Machine-learning estimates, not calculations

When cubic TiRu (111) on orthorhombic ZrSi₂ (001) is calculated with ML-r2SCAN+rVV10, the W_sep is 4.08 J/m².

We ran ML-r2SCAN+rVV10 on hexagonal ZrTe (112̄0) on tetragonal TaRu (101) and found that its W_sep is 2.41 J/m².

When cubic TaIr₃ (100) on cubic PaN (100) is calculated with ML-r2SCAN+rVV10, the W_sep is 4.48 J/m².

When C2/m NbTe2(20-1) on P63/mmc CuS(0001) is calculated with ML-r2SCAN+rVV10, the W_sep is 0.99 J/m².